Surrogate-model predictions

Crystal	System	Method	Remark	Result
ferroelectric orthorhombic hafnia	Ca_Hf-Y_Hf complex	ML-estimated HSE06 hybrid DFT	shallow levels aren't counted	transition level ε(-/0) measured from the VBM 0.89 eV
indium phosphide	Hf_In-P_In complex	surrogate HSE06 hybrid DFT	shallow levels aren't counted	transition level ε(+/2+) measured from the VBM 0.64 eV
aluminum nitride	Sn_Al-Zr_Al complex	estimated HSE06 hybrid DFT	shallow levels aren't counted	transition level ε(2-/-) measured from the VBM 5.36 eV
c-boron nitride	La_B-N_i complex	ML-estimated HSE06 hybrid DFT	shallow levels aren't counted	transition level ε(+/2+) measured from the VBM 0.77 eV